Surrogate-model predictions

4H-SiC, Al on Si's site next to F on C's site by surrogate HSE06 => pair binding energy for a Fermi level at mid-gap 1.39 eV
ferroelectric orthorhombic HfO2, Cd_Hf-Y_Hf complex by surrogate HSE06 => stabilization energy of the pair in Cd_Hf(0) + Y_Hf(0) → Cd_Hf–Y_Hf(0) 0.72 eV
alpha-Al2O3 (space group R-3c), Be on Al's site next to C on O's site by ML-predicted HSE06 => binding energy with pair and constituents neutral 2.75 eV